Surrogate-model predictions

{"formula": "rhombohedral NiS(10-11)/cubic SrHg(100) interface", "xc": "ML-predicted r²SCAN+rVV10", "work of separation [J/m²]": 3.01}
{"formula": "orthorhombic Ir3Si4(100)/L10 NbIr(100) interface", "xc": "ML-predicted r²SCAN+rVV10", "work of separation [J/m²]": 5.09}
{"formula": "rhombohedral YOF(0001)/scheelite-type CaZnF4(101) interface", "xc": "ML-predicted r²SCAN+rVV10", "work of separation [J/m²]": 0.67}
{"formula": "bcc W(111)/fcc Cu(110) interface", "xc": "ML-predicted r²SCAN+rVV10", "work of separation [J/m²]": 4.17}
{"formula": "hexagonal Pt2Ge(10-10)/hexagonal Sr(0001) interface", "xc": "ML-predicted r²SCAN+rVV10", "work of separation [J/m²]": 2.62}
{"formula": "Fd-3m Ti2C(111) on P63/mmc Nb2AlC(0001)", "xc": "ML-predicted r²SCAN+rVV10", "work of separation [J/m²]": 5.76}
{"formula": "Pm-3m Pd3Sn(111) on Pm-3m NbIr3(110)", "xc": "ML-predicted r²SCAN+rVV10", "work of separation [J/m²]": 3.76}
{"formula": "Fm-3m HgF2(111) on P-3m1 MgBe2N2(0001)", "xc": "ML-predicted r²SCAN+rVV10", "work of separation [J/m²]": 1.34}
{"formula": "rhombohedral LaCuO2(01-12)/tetragonal BiOCl(001) interface", "xc": "ML-predicted r²SCAN+rVV10", "work of separation [J/m²]": 0.49}
{"formula": "cubic ScAl3(110)/cubic ScB12(110) interface", "xc": "ML-predicted r²SCAN+rVV10", "work of separation [J/m²]": 3.68}
{"formula": "tetragonal Mo5Si3(110)/antiperovskite Ti3AlN(110) interface", "xc": "ML-predicted r²SCAN+rVV10", "work of separation [J/m²]": 4.24}
{"formula": "F-43m LuNiSb(110) on R-3m RbLaS2(10-14)", "xc": "ML-predicted r²SCAN+rVV10", "work of separation [J/m²]": 0.86}
{"formula": "orthorhombic PdGe(101)/cubic CdS(110) interface", "xc": "ML-predicted r²SCAN+rVV10", "remark": "this method failed a lab check: work of separation", "work of separation [J/m²]": 0.91}
{"formula": "hexagonal ScB2(0001)/L10 MnPt(101) interface", "xc": "ML-predicted r²SCAN+rVV10", "work of separation [J/m²]": 4.59}
{"formula": "Fm-3m VH2(110) on I4/mmm SnF4(001)", "xc": "ML-predicted r²SCAN+rVV10", "remark": "this method failed a lab check: work of separation", "work of separation [J/m²]": 1.74}
{"formula": "AlB2-type YbSi2(10-11)/cubic CoSi2(111) interface", "xc": "ML-predicted r²SCAN+rVV10", "work of separation [J/m²]": 2.01}
{"formula": "I4/mmm TiAl3(101) on P21/m In6S7(001)", "xc": "ML-predicted r²SCAN+rVV10", "remark": "this method failed a lab check: work of separation", "work of separation [J/m²]": 2.07}
{"formula": "cubic Cs2GeF6(110)/tetragonal NiSi3P4(100) interface", "xc": "ML-predicted r²SCAN+rVV10", "work of separation [J/m²]": 0.18}
{"formula": "Ca(001)/S-terminated Ti2SC(0001) (211 MAX type) interface", "xc": "ML-predicted r²SCAN+rVV10", "remark": "this method has passed no lab check, and failed one on pairs that react", "work of separation [J/m²]": 2.67}
{"formula": "hexagonal Zn(0001)/tetragonal CoPt(100) interface", "xc": "ML-predicted r²SCAN+rVV10", "work of separation [J/m²]": 3.53}
{"formula": "trigonal Sb2Te(0001)/hexagonal WC(10-11) interface", "xc": "ML-predicted r²SCAN+rVV10", "work of separation [J/m²]": 1.69}
{"formula": "hexagonal CuS(0001)/hexagonal Ru7B3(0001) interface", "xc": "ML-predicted r²SCAN+rVV10", "work of separation [J/m²]": 3.25}
{"formula": "hexagonal C(0001)/L12 VIr3(111) interface", "xc": "ML-predicted r²SCAN+rVV10", "work of separation [J/m²]": 0.54}
{"formula": "C15 MgCu2(100)/rhombohedral NiS(02-21) interface", "xc": "ML-predicted r²SCAN+rVV10", "work of separation [J/m²]": 2.12}